Values estimated by a neural network for possibly hypothetical materials (not calculations)

With ML-r2SCAN with HSE06 band edges, we obtain for Si (110) contacted by Ta5As4, with interfacial Ba (remark: this method failed a lab check) an n-type barrier height of 0.4 eV. With ML-r2SCAN with HSE06 band edges, we obtain for 3C-SiC (001) contacted by Ti3Cu4 (remark: this method failed a lab check) an n-type barrier height of 0.2 eV. Calculations on Si (110) contacted by NbAu2, with interfacial In with ML-r2SCAN with HSE06 band edges (remark: this method failed a lab check) yield an n-type barrier height of 0.6 eV. With ML-r2SCAN with HSE06 band edges, we obtain for Si (110) contacted by RuO2, with interfacial Cl (remark: this method failed a lab check) an n-type barrier height of 0.4 eV. Calculations on Si (001) contacted by Nb3Te4 with ML-r2SCAN with HSE06 band edges (remark: this method failed a lab check) yield an n-type barrier height of 0.4 eV. Calculations on Si (111) contacted by YB12 with ML-r2SCAN with HSE06 band edges (remark: this method failed a lab check) yield an n-type barrier height of 0.5 eV. Calculations on PtSn2 on Ge(111) with ML-r2SCAN with HSE06 band edges (remark: this method failed a lab check) yield an n-type barrier height of 0.7 eV. With ML-r2SCAN with HSE06 band edges, we obtain for AlN (10-10) contacted by Mg5Ga2 (remark: this method failed a lab check) an n-type barrier height of 2.6 eV. Calculations on β-Ga2O3 (001) contacted by ScRe2 with ML-r2SCAN with HSE06 band edges (remark: this method failed a lab check) yield an n-type barrier height of 0.0 eV. Calculations on c-BN (110) contacted by LaPt5 with ML-r2SCAN with HSE06 band edges (remark: this method failed a lab check) yield an n-type barrier height of 2.6 eV. Calculations on ZnO (000-1) contacted by NiB with ML-r2SCAN with HSE06 band edges (remark: this method failed a lab check) yield an n-type barrier height of -0.1 eV. With ML-r2SCAN with HSE06 band edges, we obtain for GaAs (001) contacted by VRh3 (remark: this method failed a lab check) an n-type barrier height of 0.7 eV. With ML-r2SCAN with HSE06 band edges, we obtain for SiGe (110) contacted by Mo3Os (remark: this method failed a lab check) an n-type barrier height of 0.7 eV. Calculations on β-Ga2O3 (010) contacted by CoGa3 with ML-r2SCAN with HSE06 band edges (remark: this method failed a lab check) yield an n-type barrier height of 0.7 eV. Calculations on GaN (0001) contacted by ScPd2Ga with ML-r2SCAN with HSE06 band edges (remark: this method failed a lab check) yield an n-type barrier height of 1.0 eV. With ML-r2SCAN with HSE06 band edges, we obtain for α-Ga2O3 (0001) contacted by Pt3In (remark: this method failed a lab check) an n-type barrier height of 1.6 eV. With ML-r2SCAN with HSE06 band edges, we obtain for AlN (0001) contacted by Ca2In (remark: this method failed a lab check) an n-type barrier height of 2.4 eV. Calculations on 6H-SiC (000-1) contacted by V3Si with ML-r2SCAN with HSE06 band edges (remark: this method failed a lab check) yield an n-type barrier height of 1.0 eV. With ML-r2SCAN with HSE06 band edges, we obtain for TaPt3 on BeTe(110) (remark: this method failed a lab check) an n-type barrier height of 1.8 eV. Calculations on diamond (110) contacted by VNi3 with ML-r2SCAN with HSE06 band edges (remark: this method failed a lab check) yield an n-type barrier height of 4.3 eV. Calculations on MoNi4 on Ga2AsP(110) with ML-r2SCAN with HSE06 band edges (remark: this method failed a lab check) yield an n-type barrier height of 1.1 eV. With ML-r2SCAN with HSE06 band edges, we obtain for diamond (001) contacted by Ta3Sb (remark: this method failed a lab check) an n-type barrier height of 3.9 eV. Calculations on 6H-SiC (0001) contacted by VSb2 with ML-r2SCAN with HSE06 band edges (remark: this method failed a lab check) yield an n-type barrier height of 0.8 eV. With ML-r2SCAN with HSE06 band edges, we obtain for 4H-SiC (0001) contacted by Hf3Si2 (remark: this method failed a lab check) an n-type barrier height of 0.9 eV. With ML-r2SCAN with HSE06 band edges, we obtain for Ta2B on BAs(001) (remark: this method failed a lab check) an n-type barrier height of 1.1 eV. With ML-r2SCAN with HSE06 band edges, we obtain for Ga2AsP (110) contacted by TaIr3 (remark: this method failed a lab check) an n-type barrier height of 0.9 eV. With ML-r2SCAN with HSE06 band edges, we obtain for HfSn on Ge(110) (remark: this method failed a lab check) an n-type barrier height of 0.5 eV. With ML-r2SCAN with HSE06 band edges, we obtain for V5Si3 on GaSb(001) (remark: this method failed a lab check) an n-type barrier height of 0.4 eV. With ML-r2SCAN with HSE06 band edges, we obtain for AlSb (110) contacted by PdCoO2 (remark: this method failed a lab check) an n-type barrier height of 1.1 eV. Calculations on SnP3 on Cd2SeTe(110) with ML-r2SCAN with HSE06 band edges (remark: this method failed a lab check) yield an n-type barrier height of 0.1 eV. Calculations on β-Ga2O3 (010) contacted by Ta3B4 with ML-r2SCAN with HSE06 band edges (remark: this method failed a lab check) yield an n-type barrier height of 0.5 eV. Calculations on Rh2Sn on diamond(110) with ML-r2SCAN with HSE06 band edges (remark: this method failed a lab check) yield an n-type barrier height of 4.2 eV.